Machine-learning estimates, not calculations

compound, system, method, remark, (3-/-) charge transition level above the VBM [eV]
m-HfO₂, complex of a native oxygen interstitial and a substitutional lutetium impurity at the hafnium site, ML-predicted HSE06, shallow levels aren't counted, 2.7